{"formula": "Si28.2Al3.8La2.4O65.6 glass", "xc": "ML-r2SCAN+rVV10", "remark": "a learned potential made the glass", "per-atom formation energy [eV atom⁻¹]": -3.0}
{"formula": "Na3Al2(PO4)3", "sg": "Ia-3d", "xc": "ML-r2SCANh", "clamped-ion dielectric permittivity ε(∞)": 2.6}
{"formula": "ordered Hf1.5Zr0.5CSb", "sg": "P3m1, No. 156", "xc": "ML-r²SCAN", "incompressibility [GPa]": 151}
{"formula": "Ba5Rh4S2", "sg": "Immm, No. 71", "case": "(010) surface", "xc": "ML-GGA-PBEsol", "γ_surf [J m⁻²]": 0.4}
{"formula": "HfScCo2Ge4", "sg": "P1", "xc": "ML-r²SCAN", "intrinsic resistivity at 300 K [μΩ-cm]": 68}
{"formula": "Ba7Ti2Ta4O21", "sg": "R-3m, No. 166", "xc": "ML-r²SCAN", "remark": "without LO-TO splitting", "highest Γ-point phonon frequency [cm-1]": 850}
{"formula": "Mn2P8IF23", "sg": "Cm, No. 8", "xc": "ML-HSE06+D3", "formation energy per atom [eV atom⁻¹]": -2.4}
{"formula": "HfZrSb", "sg": "P4/nmm, No. 129", "case": "(112) surface", "xc": "ML-r²SCAN", "γ_surf [J m⁻²]": 1.4}